GaSb/GaAs (substrate: AlSb(001)) by ML-HSE06 with spin–orbit coupling (remark: this method failed a lab check) → electron barrier from the first layer into the second -0.70 eV
melt-quenched amorphous Ge37Sr13Te18S32 by ML-r2SCAN meta-GGA (remark: a learned potential made the glass) → static dielectric constant 18.3
Zr3Bi on amorphous HfO2 by ML-r2SCAN meta-GGA (remark: a learned potential made the glass; this method failed a lab check) → effective work function 3.47 eV
W2Ir2NiPdTi2 (P-4m2) by ML-r2SCAN meta-GGA → shear modulus 89 GPa